Wherever a method is named below, the value is a machine-learned estimate of what it would give, not a calculation or measurement. Some random noise has been added.

In the surrogate HSE06 description of Si containing B at an interstitial site and a substitutional Ba atom as nearest neighbours, the binding energy (cost of moving the two defects far apart, all species neutral) is 3.3 eV.
For a system consisting of the Cr_i defect attached to the Zn3V complex in Si, the surrogate HSE06 sequential binding energy (energy with which the preformed neutral cluster holds one further neutral interstitial) is 1.86 eV.
For reference, the surrogate HSE06 neutral-pair binding energy (positive when the pair is more stable than its separate neutral parts) for Ni occupying one Ge site next to Bi on a host lattice site in Ge is about 1.5 eV.
Note that the surrogate HSE06 binding energy (separated minus paired, all defects neutral) for interstitial O directly beside an extra O atom between lattice sites in SiGe is about 0.8 eV.
Method: surrogate HSE06; property: pairing energy (isolated neutral defects minus neutral pair, positive if bound); structure: Zn at a site normally held by Ge immediately neighbouring an interstitial Cl atom in germanium; value: 1.0 eV.
When the vacancy-dopant cluster Sn2AsV in Ge (remark: all defects neutral) is treated with surrogate HSE06, the total vacancy-dopant binding energy is 3.10 eV.
For the interstitial detachment energy (cost of moving the added interstitial far from the cluster, all species neutral) of Ag at an interstitial site added to the vacancy-centred Mg3V cluster in Ge, surrogate HSE06 yields 2.7 eV.
Here the attachment energy (one extra neutral interstitial joining a neutral cluster, positive if bound) for the complex formed when the Zn interstitial joins the B3V complex in Ge is given by surrogate HSE06 as 4.7 eV.
We report the surrogate HSE06 interstitial detachment energy (cost of moving the added interstitial far from the cluster, all species neutral) for the defect in silicon made by adding the Fe_i defect to the dopant-decorated vacancy Se4V as 0.9 eV.
Density functional theory with surrogate HSE06 puts the defect-pair binding energy for Ge containing the Br-on-Ge substitution and one Zr atom in an interstitial position as nearest neighbours (remark: all defects neutral) at 2.4 eV.
The surrogate HSE06 result for the trap binding energy (last interstitial only, all species neutral, positive if trapped) of one Mn atom in an interstitial position held at a vacant site bordered by one As in substitutional positions in germanium is 3.4 eV.
Surrogate HSE06 | Zr at an interstitial site and a single Re atom replacing Ge side by side in SiGe | pair dissociation energy (energy needed to split the neutral pair into isolated neutral defects) | 2.22 eV
Surrogate HSE06 puts the complex binding energy (sum of the two neutral formation energies minus that of the neutral pair) for a defect pair in SiGe, ordered as zinc blende (the real alloy is random) with Sr at a site normally held by Ge next to a single Pt atom replacing Ge at 0.9 eV.
The surrogate HSE06 binding energy for substitutional Re on the Ge site with Mn on the Ge sublattice as its nearest neighbour in Ge (remark: all defects neutral) is 1.92 eV.
Based on surrogate HSE06, the pair binding energy (neutral charge states, negative if unbound) for an empty Si lattice site paired with Mn on the Si sublattice at nearest-neighbour distance in SiGe, ordered as zinc blende (the real alloy is random) is estimated at 0.9 eV.
In the case of B substituting for Si as a nearest neighbour of a single Zn interstitial in SiGe, ordered as zinc blende (the real alloy is random), the pairing energy (isolated neutral defects minus neutral pair, positive if bound) from surrogate HSE06 is about 1.8 eV.
